Surrogate-model predictions

According to ML-predicted HSE06, a complex of a Na atom at an interstitial site and interstitial Na in α-quartz SiO2 (remark: shallow levels aren't counted) has an energy of the +2/0 transition above the valence band top of 5.13 eV.

At the ML-predicted HSE06 level, the Mo_Hf-S_O complex in m-HfO2 (remark: shallow levels aren't counted) shows an energy of the +2/+1 transition above the valence band top of 2.58 eV.

At the estimated HSE06 level, the nearest-neighbour configuration of substitutional Cd on the Al site and Zn occupying one Al site in wurtzite AlN (space group P63mc) (remark: shallow levels aren't counted) shows a (0/-1) level measured from the valence band maximum of 0.83 eV.

At the ML-predicted HSE06 level, the Cr_i-K_i complex in diamond cubic Si (remark: shallow levels aren't counted) shows a transition level above valence band (+2/+1) of 0.69 eV.

According to ML-HSE06, a complex of Be on the In site and a F atom occupying an O site in bixbyite In2O3 (remark: shallow levels aren't counted) has a ε(+1/0) − E_V of 0.75 eV.

According to ML-predicted HSE06, the Li_Sn substitutional defect paired with the Li_Sn substitutional defect at nearest-neighbour distance in rutile SnO2 (space group P42/mnm) (remark: shallow levels aren't counted) has a ε(0/-1) referenced to the valence band edge of 1.08 eV.

According to estimated HSE06, a boron atom occupying a zirconium site paired with a lithium atom occupying a zirconium site in monoclinic ZrO2 (remark: shallow levels aren't counted) has a transition level above valence band (+2/+1) of 0.64 eV.

At the surrogate HSE06 level, the K_Zn-N_S complex in zinc-blende ZnS (remark: shallow levels aren't counted) shows a transition level for 0/-1 relative to the VBM of 0.69 eV.

According to surrogate HSE06, Hf on Si's site next to interstitial Na in β-Si3N4 (space group P63/m) (remark: shallow levels aren't counted) has a position of the +1/0 level above the VBM of 3.96 eV.

According to ML-HSE06, substitutional Zn on the Ge site with In on the Ge sublattice as its nearest neighbour in germanium (remark: shallow levels aren't counted) has a transition level above valence band (-2/-3) of 0.61 eV.

At the ML-HSE06 level, one Li atom in place of a host Al atom next to the Si-on-Al substitution in alpha-Al2O3 (space group R-3c) (remark: shallow levels aren't counted) shows a +2/+1 ionization level above the VBM of 0.41 eV.

At the estimated HSE06 level, the O_In-O_Zn complex in InGaZnO4 (space group P2/m) (an ordered alloy) (remark: shallow levels aren't counted) shows a +3/+2 ionization level above the VBM of 0.81 eV.